Machine-learning estimates, not calculations

4H-silicon carbide, boron–chlorine defect pair (B_C–Cl_Si) by surrogate HSE06 hybrid DFT -> binding energy of the complex (positive = bound) for neutral defects 3.44 eV